Surrogate-model predictions (not simulated directly):

LiGeScO4 (I-4) by ML-DFT-r2SCAN => total IR intensity 4655 km/mol
indium sulfide bromide (InSBr) (Pnma) by ML-r²SCAN+rVV10 and r²SCAN => total IR intensity 579 km/mol